Q: What does ML-r2SCAN shifted to the HSE06 gap give for Y2Sr3O6 [I4/mmm]?
A: The limiting efficiency of a 0.5-micrometre-thick solar cell based on the direct absorption spectrum is 0.0 %.

Q: What does ML-r2SCAN+rVV10 shifted to the HSE06 gap give for O14H19As3 [P21]?
A: The limiting efficiency of a 0.5-micrometre-thick solar cell based on the direct absorption spectrum is 0.0 %.

Task: estimate the ML-r2SCAN shifted to the HSE06 gap result for HfLiTlF6 [P-31c].
Answer: limiting efficiency of a 0.5-micrometre-thick solar cell based on the direct absorption spectrum 0.0 %

Q: What does ML-r2SCAN+rVV10 shifted to the HSE06 gap give for CsRbGdLuO4 [P2/m]?
A: The limiting efficiency of a 0.5-micrometre-thick solar cell based on the direct absorption spectrum is 0.0 %.

Task: estimate the ML-r2SCAN+rVV10 shifted to the HSE06 gap result for Cd4TeSeS2 [I-42m].
Answer: limiting efficiency of a 0.5-micrometre-thick solar cell based on the direct absorption spectrum 27.4 %

Task: estimate the ML-r2SCAN shifted to the HSE06 gap+SOC result for LiGeSbMg3 [P3m1].
Answer: limiting efficiency of a 0.5-micrometre-thick solar cell based on the direct absorption spectrum 6.5 %

Task: estimate the ML-r2SCAN+U+rVV10 shifted to the HSE06 gap result for CoO2 [C2/m].
Answer: limiting efficiency of a 0.5-micrometre-thick solar cell based on the direct absorption spectrum 7.8 %

Task: estimate the ML-r2SCAN shifted to the HSE06 gap result for TlTiF5 [Imma].
Answer: limiting efficiency of a 0.5-micrometre-thick solar cell based on the direct absorption spectrum 0.0 %

Q: What does ML-r2SCAN shifted to the HSE06 gap give for NaYW2O8 [Fmmm]?
A: The limiting efficiency of a 0.5-micrometre-thick solar cell based on the direct absorption spectrum is 0.0 %.

Q: What does ML-r2SCAN shifted to the HSE06 gap give for GaBa2LiO4 [P21/m]?
A: The limiting efficiency of a 0.5-micrometre-thick solar cell based on the direct absorption spectrum is 0.0 %.

Task: estimate the ML-r2SCAN+rVV10 shifted to the HSE06 gap result for PSe2 [Cm].
Answer: limiting efficiency of a 0.5-micrometre-thick solar cell based on the direct absorption spectrum 22.3 %

Task: estimate the ML-r2SCAN+U shifted to the HSE06 gap result for Ba2AgPuO6 [I4/m].
Answer: limiting efficiency of a 0.5-micrometre-thick solar cell based on the direct absorption spectrum 14.3 %

Task: estimate the ML-r2SCAN+rVV10 shifted to the HSE06 gap result for HgAs2O2F8 [P-1].
Answer: limiting efficiency of a 0.5-micrometre-thick solar cell based on the direct absorption spectrum 0.0 %

Task: estimate the ML-r2SCAN shifted to the HSE06 gap result for Ni2BaSe4 [P21/m].
Answer: limiting efficiency of a 0.5-micrometre-thick solar cell based on the direct absorption spectrum 24.1 %

Task: estimate the ML-r2SCAN shifted to the HSE06 gap result for Na2DyWO4(AsO4) [Ibca].
Answer: limiting efficiency of a 0.5-micrometre-thick solar cell based on the direct absorption spectrum 0.0 %

Task: estimate the ML-r2SCAN+rVV10 shifted to the HSE06 gap result for Te2H27C28SNO4 [P-1].
Answer: limiting efficiency of a 0.5-micrometre-thick solar cell based on the direct absorption spectrum 3.5 %